These calculated values have been blurred a little, so none is exact

[approximate HSE06] monoclinic HfO2, N-on-O substitution as a nearest neighbour of a single Mg atom replacing Hf (remark: the host may rearrange around Mg_Hf–N_O(+5); Mg_Hf–N_O(+5) may not be converged; Mg_Hf–N_O(+3) has rearranged away from the named sites): transition level above valence band (+5/+3) = 0.26 eV